In place of calculations or measurements, all entries below give a machine-learned model's estimate of what the named method would yield. Some random noise has been added.

Applied to K(110) on Ta-ended TaN(0001) (tungsten carbide type) with hydrogen at an areal density of 3.4 nm^-2 trapped beneath the film (remark: this method has passed no lab check, and failed one on pairs that react), ML-predicted r²SCAN+rVV10 gives the work of separation after relaxation as about 1.3 J/m².
Question: For a layer of TiN(001) on a substrate of Ti-ended aluminium diboride-structured TiB2(0001) with oxygen at a coverage of 0.41 ML sandwiched between them (remark: not checked against measurements), what is the work of separation (relaxed separated slabs minus the joined interface, per unit area, with the impurity on its preferred side) in ML-predicted r2SCAN? Answer: 1.1 J/m².
ML-predicted r2SCAN predicts the relaxed separation work for W(110) on MnP-structured PtSi(111) with oxygen impurities at 2.3e14 cm⁻² between them (remark: not checked against measurements) to be about 2.67 J/m².
Density functional theory with ML-predicted r2SCAN puts the relaxed interfacial work of separation for the Nb(110)/FeB-structured HfSi(210) boundary decorated with an amount of hydrogen equivalent to 3/4 ML (remark: not checked against measurements) at 3.0 J/m².
For an interface holding hydrogen at a coverage of 2.38 ML between Ba(110) and anti-CdI2-structured Ta2C(01-11) (remark: not checked against measurements), the ML-predicted r2SCAN relaxed separation work (lower of the values for leaving the impurity on the film or on the substrate) is about 2.09 J/m².
Within ML-predicted r²SCAN+rVV10, the relaxed separation work for the Au(001)-on-aluminium diboride-structured ScB2(10-11) interface carrying chlorine at 0.50 monolayer coverage (remark: this method has passed no lab check, and failed one on pairs that react) comes to 0.92 J/m².
With exchange and correlation described by ML-predicted r²SCAN+rVV10, the relaxed work of separation (cost per unit area of detaching the film, with the impurity on the more favourable face) for RuAl(110) on W-ended tungsten carbide-structured WC(0001) with nitrogen at a dose of 1.2e15 cm^-2 between them (remark: this method has passed no lab check, and failed one on pairs that react) is about 2.82 J/m².
In the case of the Pt(001)-on-O-ended delafossite-structured PdCoO2(0001) interface carrying boron at a coverage of 0.55 ML (remark: this method has passed no lab check, and failed one on pairs that react), the interfacial work of separation from ML-predicted r²SCAN+rVV10 is 3.00 J/m².
What does ML-predicted r²SCAN+rVV10 give for the relaxed film-substrate work of separation of C49-structured HfSi2(101) coated with NiAl(110), with chlorine at 9.4 atoms per nm² at the boundary (remark: this method has passed no lab check, and failed one on pairs that react)? 1.0 J/m².
Our ML-predicted r²SCAN+rVV10 estimate of the interfacial work of separation (both surfaces relaxed, impurity retained by the one that binds it more strongly) for an overlayer of Pt3Sn(111) on S-ended 211 MAX-structured Ti2SC(0001) with boron at a coverage of 0.94 ML at the buried interface (remark: this method has passed no lab check, and failed one on pairs that react) is about 2.0 J/m².
ML-predicted r2SCAN separation energy per unit area (after relaxation, impurity kept on the side that minimizes the energy) for the Rh(111)-on-zabuyelite-structured Li2CO3(001) interface carrying 9.7 atoms/nm² of chlorine (remark: not checked against measurements): about 0.0 J/m².
When Cd(0001) on FeSi-structured RhSi(001) with 3.7e14 nitrogen atoms per square centimetre where the two meet (remark: not checked against measurements) is treated with ML-predicted r2SCAN, the relaxed separation energy per unit area is about 0.8 J/m².
The ML-predicted r²SCAN+rVV10 number for the relaxed work of separation of the Au(111)/rock salt-structured NbN(001) boundary decorated with 7.5 manganese atoms per square nanometre (remark: this method has passed no lab check, and failed one on pairs that react) is 3.5 J/m².
